# Neural-network predictions for possibly hypothetical materials (not calculations)

According to ML-DFT-HSE06, tetragonal NbAuOSe (space group P4/nmm) has an estimated band gap of 0.00 eV.
According to ML-DFT-HSE06, orthorhombic BaAgTbSe₃ (space group Cmcm) (remark: 4f levels left out) has an estimated band gap of 2.10 eV.
According to ML-DFT-HSE06, orthorhombic PtSeS (space group Pmn2₁) has an estimated band gap of 0.82 eV.
According to ML-DFT-HSE06, NaNiPdF6 (space group P42nm) has an estimated band gap of 2.44 eV.